Estimates for ideal, clean interfaces

Task: estimate the ML-estimated r2SCAN+rVV10 result for In2Ge2O7(110) (C2/m) deposited on MoS2(0001) (R3m).
Answer: interface separation energy 0.33 J/m²

Q: What does ML-estimated r2SCAN+rVV10 give for SiSe2(110) (Ibam) deposited on BaCu2O2(001) (I4_1/amd)?
A: The interface separation energy is 0.69 J/m².

Q: What does ML-estimated r2SCAN+rVV10 give for Sr3V2O8(0001) (R-3m) deposited on AlF3(0001) (R-3c)?
A: The interface separation energy is 0.53 J/m².

Task: estimate the ML-estimated r2SCAN+rVV10 result for Co(10-11) (P6_3/mmc) deposited on CaAg(001) (Cmcm).
Answer: interface separation energy 2.4 J/m²

Task: estimate the ML-estimated r2SCAN+rVV10 result for V2AlC(0001) (P6_3/mmc) deposited on Rb2PbCl6(111) (Fm-3m) (remark: this method failed a lab check: work of separation).
Answer: interface separation energy 2.81 J/m²

Q: What does ML-estimated r2SCAN+rVV10 give for Zr(0001) (P6_3/mmc) deposited on Hf2Ge(112) (I4/mcm)?
A: The interface separation energy is 4.12 J/m².

Q: What does ML-estimated r2SCAN+rVV10 give for K(111) (Im-3m) deposited on Na2Se(111) (Fm-3m) (remark: this method failed a lab check: work of separation)?
A: The interface separation energy is 0.23 J/m².

Q: What does ML-estimated r2SCAN+rVV10 give for Pd16S7(110) (I-43m) deposited on ZrS3(001) (P2_1/m) (remark: this method failed a lab check: work of separation)?
A: The interface separation energy is 1.16 J/m².

Task: estimate the ML-estimated r2SCAN+rVV10 result for Ta2Te3(20-1) (C2/m) deposited on Zn(0001) (P6_3/mmc).
Answer: interface separation energy 0.53 J/m²

Task: estimate the ML-estimated r2SCAN+rVV10 result for Ti5Al2C3(0001) (R-3m) deposited on SiC2N4(111) (Pn-3m) (remark: this method failed a lab check: work of separation).
Answer: interface separation energy 2.37 J/m²

Task: estimate the ML-estimated r2SCAN+rVV10 result for F-43m ZrCoBi(110) on P213 RuSi(100).
Answer: interface separation energy 2.78 J/m²

Q: What does ML-estimated r2SCAN+rVV10 give for Bi12SiO20(100) (I23) deposited on ZrO2(001) (P4_2/nmc)?
A: The interface separation energy is 1.42 J/m².